* amorphous Al57As24Sc19 oxide: ML-r²SCAN (remark: a learned potential made the glass) predicted Eg (with band tails) 3.86 eV
* amorphous Ga38Si9Sb53: ML-HSE06 (remark: a learned potential made the glass) predicted band gap excluding tail states 1.53 eV